Br16KMn5Sn2 (No. 2) by ML-r2SCAN+U+rVV10 => bulk modulus B_0 18.5 GPa
Be2FeSi3 (No. 108) by ML-r2SCAN => bulk modulus B_0 154 GPa
YNiPb3 (I4/mmm) by ML-r2SCAN => bulk modulus B_0 62 GPa
KRbSnZn (No. 11) by ML-r2SCAN+rVV10 => bulk modulus B_0 15.5 GPa